Rough figures, taken from calculations and perturbed at random

baddeleyite-type HfO2, Nb_{Hf}-N_{O}
functional: approximate HSE06 hybrid DFT
remark: N_O–Nb_Hf(+6) may not be converged; N_O(+5) may not be converged
binding energy (positive if they attract) (N_O(+5) + Nb_Hf(+1) → N_O–Nb_Hf(+6)): -0.34 eV

diamond cubic Si (Fd-3m), Zn on Si's site next to interstitial Cu
functional: approximate HSE06 hybrid DFT
binding energy (positive if they attract) (Zn_Si(0) + Cu_i(+1) → Zn_Si–Cu_i(+1)): 0.91 eV

α-Al2O3, La_{Al}-Ca_{Al}
functional: approximate HSE06 hybrid DFT
binding energy (positive if they attract) (Ca_Al(+1) + La_Al(+1) → Ca_Al–La_Al(+2)): 0.24 eV

Si2N2O (No. 36), O_{N}-F_{O}
functional: approximate HSE06 hybrid DFT
binding energy (positive if they attract) (F_O(-1) + O_N(-1) → F_O–O_N(-2)): 0.62 eV